Estimates, from a fitted model

# ML-estimated band gap [eV]; ML-estimated point of fusion [K]; ML-estimated shear modulus [gigapascals]
Ag6 As1 Br1 Se5 is 1.04 850 11.6
Ca1 O12 Ti4 Zn3 is 3.07 1800 97
Zn2GaCr3S8 is 1.77 1600 42.0
Cs2 H9 Re1 is 5.07 580 6.1
Cs5 F4 Sb1 Se12 is 1.76 690 7.3
S15 Sb2 Tb8 is 2.05 1600 34.0
As4 B1 O12 Rb1 is 4.73 1100 30.0
Ca1 La3 O6 Rb1 is 5.03 2100 44.9
Li2 Si1 Te4 Zn1 is 1.88 980 12.3
Sr₀.₁₁H₇C₄.₈₉O₄F is 5.00 390 7.4
N₃Sr₀.₁TaZn₁.₉ (P6₃mc) is 2.55 1700 59
Bi0.96Dy0.04AsO4 is 3.53 1200 43.9
Ba1 C3 La2 S10 is 3.33 1100 16.2
Sb2S2.94O0.06 is 1.70 810 16.3
Cs0.9Rb0.1F is 9.55 930 10.0
LiGaSi₂Se₅.₇S₀.₃ is 2.87 1000 16.7
SbO is 2.00 1100 24.8
Sc₁.₆Ho₀.₄O₃ is 5.83 2500 90
Zn0.91S0.09O is 3.44 1700 41.7
Co7 F11 O5 is 2.19 1100 40.1
Al1 Ho3 O12 W3 is 1.24 1900 78
Hg1 I2 Se8 Si2 Tb3 is 2.11 1300 16.9
Br1 Hg1 Li1 is 3.35 590 9.9
Na2 Se6 Sn2 Zn1 is 2.14 850 10.0
K3Ga2.85Al0.15Ge7S20 is 3.22 1000 15.5
Br11 Hg5 Na1 is 3.02 530 6.0
Ag2 Na1 S3 Sb1 is 2.07 780 9.6
Ba₃Te₁.₂S₂.₈I₂ is 2.24 1200 13.2
Cu2 Gd2 Hg1 O6 is 1.82 1600 46.1
Cl1 O8 Pr3 Si2 (C2/c) is 5.89 2000 52
Cl2 Nb2 Nd2 O7 is 3.68 1800 46.0
Zn4N6O19 is 4.45 580 12.4